Estimates, from a fitted model

For each compound: ML-estimated thermal conductivity [W/(m K)]; ML-estimated Debye characteristic temperature [kelvins]; ML-estimated volume per atom [Å³ per atom]; ML-estimated shear modulus [GPa]
Y2Ge4O11 is 6.1, 539, 11.8, 72
Na2SnF6 is 3.46, 306, 14.2, 17
Pb4TmB3O10 is 1.22, 277, 14.0, 30
In2CrO2 is 4.31, 285, 15.8, 34
CdCl is 1.27, 160, 26, 10
Ni11P8 is 17.9, 434, 12.0, 67
BaSn0.1Ge3.9O9 is 2.45, 416, 13.7, 43
CuPdO2 is 11.6, 340, 11.4, 43
TaMn2Te2 is 2.55, 176, 22, 21
Zr0.6Hf1.4Pd is 24.4, 243, 19.5, 51
KHoSe2 is 2.80, 237, 28, 25
SbP3 is 6.6, 269, 22, 25
Nb0.6Ta0.4C0.996 is 49.4, 687, 11.0, 210
NaPrW2O8 is 2.35, 319, 13.4, 37
LiLaO2 is 2.91, 406, 13.4, 52
Rb6Ba6Sn5Se12S7 is 0.62, 162, 33, 12